| crystal | space group | theory | mean electron effective mass [m_e] |
|---|---|---|---|
| rhombohedral Fr2Hf(BO3)2 | R-3m, no. 166 | ML-r2SCAN | 0.53 |
| triclinic ZnAg2SnTeSe3 | P1, no. 1 | ML-r2SCAN+rVV10 | 0.093 |
| trigonal KAu3SeS | P3m1, no. 156 | ML-r2SCAN+rVV10 | 0.37 |
| Si7HgSe14S | Imm2 | ML-r2SCAN+rVV10 | 0.72 |
| hermannroseite (CaCu(PO4)(OH)) | - | ML-r2SCAN | 9.9 |
| InGaTe2 | I-42d | ML-r2SCAN+rVV10 | 0.224 |
| trigonal GaAsHI | P3m1, no. 156 | ML-r2SCAN+rVV10 | 0.134 |
| orthorhombic Mg9Sc3Mn9Ni7O30 | C222, no. 21 | ML-r2SCAN+U | 2.15 |
| orthorhombic MnFeIn2O6 | Pmmn, no. 59 | ML-r2SCAN | 2.23 |
| monoclinic CaLaLuS4 | P21, no. 4 | ML-r2SCAN | 0.59 |
| trigonal germanium carbide (GeC) | P3m1, no. 156 | ML-r2SCAN | 0.31 |
| CsTlZnF6 | Imma | ML-r2SCAN | 0.70 |
| cubic Cs2MgMnBr6 | Fm-3m, no. 225 | ML-r2SCAN+U+rVV10 | 0.58 |
| triclinic C11H9BrN2O2 | P-1, no. 2 | ML-r2SCAN+rVV10 | 6.5 |
| monoclinic KCuAu2S2 | C2/m, no. 12 | ML-r2SCAN+rVV10 | 0.37 |
| orthorhombic Gd12Dy3YO24 | Pna21, no. 33 | ML-r2SCAN | 0.67 |
| triclinic C14H8I2 | P-1, no. 2 | ML-r2SCAN+rVV10 | 2.77 |
| cubic Ca6Sn2NF | Fm-3m, no. 225 | ML-r2SCAN | 0.125 |
| tetragonal Rb2Ba(S2)2 | I-42d, no. 122 | ML-r2SCAN | 0.97 |
| orthorhombic Mg3SiSn2Te9 | Cmc21, no. 36 | ML-r2SCAN+rVV10 | 0.42 |
| M-dysprosium niobate | - | ML-r2SCAN | 1.87 |
| AgScSnS3 | Pnma | ML-r2SCAN+rVV10 | 0.78 |
| tetragonal Ba4Sr4NiGeO10 | P4/m, no. 83 | ML-r2SCAN+U | 1.77 |
| K6Si2Te2Se7 | P-62m | ML-r2SCAN+rVV10 | 0.61 |